This document contains no calculations or measurements, only machine-learned estimates of what each named method would give. Some random noise has been added.

The estimated HSE06 result for the defect-defect binding energy of a substitutional vanadium atom directly beside the N_i defect in Si (remark: all defects neutral) is 2.8 eV.
According to estimated HSE06, the defect-pair binding energy (all species neutral, positive for attraction) for germanium with an interstitial O atom sitting right next to the Zn interstitial equals 1.1 eV.
Q: What is the estimated r2SCAN+rVV10 impurity-modified work of separation for an interface holding 1.3e15 C atoms per square centimetre between Sb(0001) and fluorite-type CaF2(111) (remark: this method failed a lab check: a work of adhesion's change between two substrates)? A: 0.2 J/m2.
The binding energy (separated minus paired, all defects neutral) that estimated HSE06 assigns to a pair of adjacent defects in SiGe, ordered as zinc blende (the real alloy is random) comprising Mn at an interstitial site and one P atom in place of a host Ge atom is 0.7 eV.
In the case of the Hf_i defect as a nearest neighbour of one Mo atom in an interstitial position in Si, the binding energy (neutral pair relative to its separate neutral parts, positive if bound) from estimated HSE06 is about 1.0 eV.
We report the estimated r2SCAN work of separation (relaxed separated slabs minus the joined interface, per unit area, with the impurity on its preferred side) for La(111) bonded to rock salt-type TiN(001) with F impurities at 1.1e15 cm⁻² in between (remark: not checked against measurements) as about 0.61 J/m2.
With the estimated r2SCAN+rVV10 functional, the relaxed work of adhesion for the CuPd(110)/rock salt-type VN(001) interface with F at an areal density of 8.0 nm^-2 (remark: this method has passed no lab check, and failed one on pairs that react) works out to about 0.99 J/m2.
Turning to the vacancy-dopant cluster Al2V in Si (Fd-3m) with Hf at an interstitial site attached, the estimated HSE06 interstitial trapping energy (energy before capture minus energy after, neutral charge states throughout) amounts to 2.2 eV.
As for Pd substituting for Zn adjacent to an interstitial Ru atom in ZnTe (F-43m), the association energy (energy released on pairing, with all species neutral) with estimated HSE06 comes out at 1.46 eV.
The estimated HSE06 data give the interstitial binding energy (relative to the existing neutral cluster and a distant neutral interstitial, positive if bound) for one Mn atom in an interstitial position bound to a single BeV defect in Ge (Fd-3m) as about 3.7 eV.
According to estimated HSE06, the defect-defect binding energy for BeO containing a vacancy left by a missing Be atom and Ag occupying one Be site as nearest neighbours (remark: all defects neutral) equals 3.0 eV.
Note on bixbyite-type In2O3(110) covered first with a sheet density of 8.3e14 N atoms per cm² and then with CuPd(110) (remark: this method failed a lab check: a work of adhesion's change between two substrates): work of separation with estimated r2SCAN+rVV10 is 0.5 J/m2.
The cluster binding energy (isolated neutral vacancy and dopants minus the neutral cluster) obtained with estimated HSE06 for a monovacancy with one C and three Te substituted in its first shell in Si (Fd-3m) is about 9.14 eV.
With the estimated r2SCAN functional, the separation energy per unit area (after relaxation, impurity kept on the side that minimizes the energy) for Pt(001) on SrMoO4(112) (scheelite structure) with Cl impurities at 8.4e14 cm⁻² between them (remark: not checked against measurements) works out to about 0.3 J/m².
We consider the interface between Au(001) and IrO2(110) (rutile structure) containing 1.3e15 atoms/cm² of S (remark: not checked against measurements), for which the estimated r2SCAN film-substrate work of separation (including relaxation, with the impurity remaining on the surface where it is more stable) is 0.6 J/m².
In the case of an interstitial Au atom trapped by a complex of one vacancy and one Zn on adjoining lattice sites in Ge (remark: all defects neutral), the incremental interstitial binding energy from estimated HSE06 is 4.6 eV.
Applied to an interface between Sn and Si(111) containing Nb at an interstitial site (remark: an idealized interface), estimated r2SCAN gives the segregation energy (energy change on moving the dopant from inside the semiconductor to its most stable interface site) as about -1.70 eV.
What does estimated r2SCAN give for the segregation energy (dopant energy at the best interface site minus that inside the semiconductor) of an interstitial B atom in the interfacial region of TaMoN/Si(001) (remark: an idealized interface)? about -3.9 eV.
